Machine-learning estimates, not calculations

Formula	Space group	System	Theory	Remark	Result
monoclinic HfO2	-	Mo_Hf-Zr_Hf complex	ML-predicted HSE06	shallow levels aren't counted	+2/+1 charge-state transition energy above the VBM 2.57 eV
monoclinic ZrO2	-	first-neighbour pair formed by Al substituting for Zr and a vacancy left by a missing Zr atom	ML-estimated HSE06	-	charge-conserving binding energy for Al_Zr(-1) + v_Zr(0) → Al_Zr–v_Zr(-1) 0.79 eV
Y2O3	-	interstitial B atom with charge +3, bixbyite	ML-r2SCAN	-	migration barrier 1.73 eV
Ge-I	-	Cl interstitial next to an extra, interstitial Cu atom	surrogate HSE06	-	binding energy (positive if they attract) (Cl_i(0) + Cu_i(+1) + e⁻ → Cl_i–Cu_i(0)) 0.49 eV
zinc-blende GaAs	-	Fe at an interstitial site and K at an interstitial site on neighbouring sites	ML-estimated HSE06	shallow levels aren't counted	thermodynamic charge transition level (+2/+1) from the valence band 0.44 eV
alpha-Al2O3	-	interstitial Mn next to interstitial N	ML-predicted HSE06	shallow levels aren't counted	location of ε(-1/-2) above the valence band edge 7.64 eV
beta-Ga2O3	C2/m	nearest-neighbour configuration of a vacant O site and the Ni interstitial	estimated HSE06	shallow levels aren't counted	transition level above valence band (+2/+1) 2.63 eV
silicon	-	nearest-neighbor pair of a Fe_i interstitial and substitutional Se on the Si sublattice	ML-HSE06	-	neutral complex dissociation energy 0.57 eV
2H-AlN	-	B on Al's site next to Sb on Al's site	ML-HSE06	-	binding energy for all-neutral constituents 0.71 eV
h-BN	P63/mmc	tantalum substituting for boron next to titanium in place of one boron atom	ML-predicted HSE06	-	stabilization energy of the pair in Ta_B(+1) + Ti_B(0) → Ta_B–Ti_B(+1) 1.26 eV
tetragonal SrTiO3	-	Ca on Ti's site next to Nb on Sr's site	ML-predicted HSE06	-	neutral-state association energy 4.98 eV
HfZrO4	Pc	complex of Ta on the Hf site and interstitial Li, an ordered alloy	ML-HSE06	-	pair binding energy for a Fermi level at mid-gap -0.02 eV
zinc-blende GaP	-	C on Ga's site next to I on P's site	ML-HSE06	shallow levels aren't counted	position of the +2/+1 level above the VBM 0.53 eV
zinc-blende SiGe	-	nearest-neighbour configuration of N substituting for Ge and the Si vacancy, an ordered alloy	surrogate HSE06	shallow levels aren't counted	transition level for -1/-2 relative to the VBM 0.86 eV
rhombohedral LaAlO3	R-3c	As on O's site next to Mo on Al's site	ML-predicted HSE06	-	binding energy (positive if they attract) (As_O(-1) + Mo_Al(-1) → As_O–Mo_Al(-2)) 0.55 eV
cuprite (Cu2O)	-	extra Mn atom between lattice sites adjacent to Ti on the Cu sublattice	estimated HSE06	shallow levels aren't counted	transition level above valence band (+3/+2) 0.09 eV